Surrogate-model predictions for known or invented materials (not simulated directly).

formula	space group	theory	plasmonic quality factor −ε1/ε2 at 633 nm
AuBiSc2	Amm2	ML-r²SCAN	0.0
Rh3Cr4Co6	R-3m	ML-r²SCAN	0.2
Ru2Al4GeSi	P-6m2	ML-r²SCAN	0.0
Ag2NiAl5Ba3	Cmm2	ML-r²SCAN	0.1
Pt2AgCu2Y	Cmmm	ML-r²SCAN	0.3
Zr3Li2O4	R-3m	ML-r²SCAN	0.2
Mg4In2Ga3	C2/m	ML-r²SCAN	1.5
AlZnCoZr	F-43m	ML-r²SCAN	0.0
YLa3	P4/mmm	ML-r²SCAN	0.6
SnSc2O	P3_121	ML-r²SCAN	0.0
MnCoAl	P63/mmc	ML-r²SCAN	0.1
Mg8Ir5Pt7Rh2	Imm2	ML-r²SCAN	0.4